Rough figures, taken from calculations and perturbed at random

* 4H-SiC in P63mc, vacancy of C next to a vacancy of C: approximate HSE06 complex binding energy (positive means attraction) for (Va_C–Va_C)′′ formed from Va_C′ + Va_C′ 1.82 eV
* zinc-blende SiGe, substitutional boron on the germanium site neighboring substitutional antimony on the silicon site, an ordered alloy: approximate HSE06 complex binding energy (positive means attraction) for (B_Ge–Sb_Si)× formed from B_Ge′ + Sb_Si• 0.55 eV
* wurtzite AlN in P63mc, Y on Al's site next to interstitial N: approximate HSE06 (3+/2+) triple donor level above the valence band 0.52 eV
* cubic diamond (carbon), substitutional silicon dopant neighboring a substitutional silicon dopant: approximate HSE06 complex binding energy (positive means attraction) for (Si_C–Si_C)× formed from Si_C× + Si_C× -2.69 eV
* alpha-gallium nitride, substitutional carbon on the gallium site neighboring substitutional calcium on the gallium site: approximate HSE06 complex binding energy (positive means attraction) for E_F at midgap 1.53 eV
* rutile tin dioxide, substitutional aluminum on the tin site neighboring substitutional nitrogen on the oxygen site: approximate HSE06 complex binding energy (positive means attraction) for (Al_Sn–N_O)′ formed from Al_Sn′ + N_O× -0.03 eV
* alpha-quartz germanium dioxide, substitutional phosphorus on the germanium site neighboring substitutional silicon on the germanium site: approximate HSE06 complex binding energy (positive means attraction) for (P_Ge–Si_Ge)• formed from P_Ge• + Si_Ge× 0.06 eV
* c-indium oxide, substitutional hafnium on the indium site neighboring interstitial oxygen: approximate HSE06 complex binding energy (positive means attraction) for (Hf_In–Oᵢ)′ formed from Hf_In• + Oᵢ′′ 1.6 eV
* ZnSe in F-43m, Pt migration by the interstitial mechanism, zinc-blende, charge 0: approximate r2SCAN three-dimensional migration energy 1.01 eV
* polar orthorhombic hafnium oxide in Pca2₁, substitutional nitrogen on the oxygen site neighboring substitutional tantalum on the hafnium site: approximate HSE06 (remark: the host may rearrange around N_O–Ta_Hf(+6); N_O–Ta_Hf(+6) may not be converged; the host may rearrange around N_O(+5); N_O(+5) may not be converged) complex binding energy (positive means attraction) for (N_O–Ta_Hf)•••••• formed from N_O••••• + Ta_Hf• -0.84 eV
* cuprite cuprous oxide, substitutional magnesium on the copper site neighboring substitutional sodium on the copper site: approximate HSE06 (remark: the host may rearrange around Mg_Cu–Na_Cu(-1)) (1+/1-) transition level above the valence band 1.64 eV
* MoS2 in P63/mmc, He migration by the interstitial mechanism, bulk 2H, charge 0: approximate HSE06 2D migration barrier in the (0 0 1) plane 0.63 eV
* rock-salt tantalum carbide in Fm3̄m, tantalum-vacancy-assisted migration of tantalum-site zinc: approximate r2SCAN (remark: The lowest form has the vacancy as far from the guest as the definition allows, so they may repel, and be kept together only by the definition) three-dimensional migration energy 4.6 eV
* α-quartz silica, substitutional aluminum on the silicon site neighboring substitutional sulfur on the oxygen site: approximate HSE06 (2+/1+) double donor level above the valence band 2.33 eV
* rock-salt magnesium oxide in Fm3̄m, magnesium-vacancy-assisted migration of magnesium-site lithium, -3 charge state: approximate r2SCAN (remark: The guest and the vacancy have formal charges of one sign, so they may repel, and be kept together only by the definition) three-dimensional migration energy 1.34 eV
* diamond-cubic germanium in Fd3̄m, germanium-vacancy-assisted migration of germanium-site arsenic, -2 charge state, unpaired electrons: 1: approximate HSE06 (remark: At the lowest form or the saddle a carrier is only weakly bound, and spreads over much of the supercell; The program warned of excitonic_instability at the lowest form or on the highest hop, so an electronic state may not be the lowest) three-dimensional migration energy 1.25 eV
* monoclinic ZrO2 in P21/c, Mg on Zr's site next to interstitial H: approximate HSE06 complex binding energy (positive means attraction) for (Mg_Zr–Hᵢ)′′′ formed from Mg_Zr′′ + Hᵢ′ 0.17 eV
* antiferrodistortive strontium titanate, substitutional lanthanum on the strontium site neighboring a vacant titanium site: approximate HSE06 (remark: sensitive to the host's soft mode; the perfect host can distort, which the reference lacks; the host may rearrange around La_Sr–v_Ti(+1); La_Sr–v_Ti can rearrange into a lower defect) (1+/3-) transition level above the valence band 1.06 eV
* corundum (alumina), substitutional zinc on the aluminum site neighboring substitutional zinc on the aluminum site: approximate HSE06 complex binding energy (positive means attraction) for (Zn_Al–Zn_Al)′′ formed from Zn_Al′ + Zn_Al′ -0.49 eV
* hexagonal lanthanum oxide in P3̄m1, substitutional strontium on the lanthanum site neighboring a vacant lanthanum site: approximate HSE06 (remark: the host may rearrange around Sr_La–v_La(-2)) (2-/4-) transition level above the valence band 2.07 eV
* zinc-blende cadmium telluride in F4̄3m, diffusion of interstitial indium, +1 charge state: approximate HSE06 three-dimensional migration energy 0.86 eV
* zinc-blende gallium arsenide, substitutional copper on the gallium site neighboring substitutional tellurium on the arsenic site: approximate HSE06 (0/1-) acceptor level above the valence band 0.57 eV
* zinc-blende ZnTe in F4̄3m, diffusion of interstitial chromium, +1 charge state, unpaired electrons: 5: approximate r2SCAN three-dimensional migration energy 0.5 eV
* zinc-blende GaP in F-43m, Cd on Ga's site next to Mg on Ga's site: approximate HSE06 (1-/2-) double acceptor level above the valence band 0.28 eV